Estimates from a network trained on simulations (not first-principles results)

compound & space group & theory & remark & result \\
\hline
Mg₃La gate electrode on amorphous HfO₂ & - & ML-r²SCAN & a learned potential made the glass; this method failed a lab check & effective work function 3.25 eV \\
ZnAlIrO4 & P42nm & ML-HSE & without LO-TO splitting & top optical phonon 757 cm-1 \\